Estimates for ideal, clean interfaces

{"formula": "WC-type MoP(0001) with a cubic Ba3SnO(111) overlayer", "xc": "ML-estimated r²SCAN+rVV10", "work of separation [J/m2]": 2.2}
{"formula": "Pd(001)/V-terminated cubic perovskite-type SrVO3(001) interface", "xc": "ML-estimated r²SCAN+rVV10", "remark": "this method has passed no lab check, and failed one on pairs that react", "work of separation [J/m2]": 1.7}
{"formula": "orthorhombic BaI2(100) with a cubic TiN(100) overlayer", "xc": "ML-estimated r²SCAN+rVV10", "remark": "this method failed a lab check: work of separation", "work of separation [J/m2]": 0.4}
{"formula": "cubic Rb2S(110) with an AuCu3-type TmIn3(110) overlayer", "xc": "ML-estimated r²SCAN+rVV10", "remark": "this method failed a lab check: work of separation", "work of separation [J/m2]": 0.8}